Neural-network predictions (not simulated directly).

When zirconium strontium silicon gallium oxide glass (Sr/(Zr+Sr+Si+Ga) = 0.23, Si/(Zr+Sr+Si+Ga) = 0.07, Ga/(Zr+Sr+Si+Ga) = 0.06) is calculated with ML-r2SCAN+rVV10 (remark: a learned potential made the glass), the mass density is 4.93 g/cc.
We ran ML-r2SCAN meta-GGA on an Y6Zn13Fe2Ni12Ag3(0001) slab [P-3] and found that its E_surf is 1.33 J/m^2.